Machine-learning estimates, not calculations

{"compound": "monoclinic HfO2", "space_group": "P21/c", "system": "Sr_Hf-Cr_i pair", "method": "ML-HSE06", "binding energy of the complex formed via Sr_Hf(-2) + Cr_i(-1) → Sr_Hf–Cr_i(-3) [eV]": -0.07}
{"compound": "wurtzite GaN", "system": "interstitial Ga beside a missing N atom", "method": "ML-estimated HSE06", "remark": "shallow levels aren't counted", "transition level for +1/0 relative to the VBM [eV]": 2.59}
{"compound": "Al2O3", "space_group": "C2/m", "system": "I atom at an interstitial site [+3], θ-phase", "method": "ML-estimated r2SCAN", "migration energy [eV]": 1.29}
{"compound": "3C-SiC", "space_group": "F-43m", "system": "one K atom in an interstitial position immediately neighbouring B substituting for Si", "method": "ML-predicted HSE06", "stabilization energy of the pair in B_Si(-1) + K_i(+1) → B_Si–K_i(0) [eV]": 0.99}